Formula & Space group & Theory & Predicted band-gap energy (incl. SOC) [eV] \\
\hline
Y$_7$RuS$_5$ & Cmc2$_1$ & ML-r²SCAN & 0.00 \\
LuSc$_2$WRu$_4$ & Pm$\bar{3}$n & ML-r²SCAN & 0.00 \\
Sr$_3$Mg$_3$ScCu & C222 & ML-r²SCAN & 0.01 \\
Cs$_2$LiY(BH$_4$)$_6$ & Fm$\bar{3}$ & ML-HSE06 & 6.37 \\